A fitted model's guesses for possibly hypothetical materials (not calculations).

crystal  method  remark  valence-band edge of CaHfO$_{3}$ above that of K$_{0.5}$Na$_{0.5}$NbO$_{3}$ [eV]
CaHfO3/K0.5Na0.5NbO3 on K0.5Ag0.5TaO3(001)  an ML model of a dielectric-dependent hybrid+SOC  this method failed a lab check  -0.43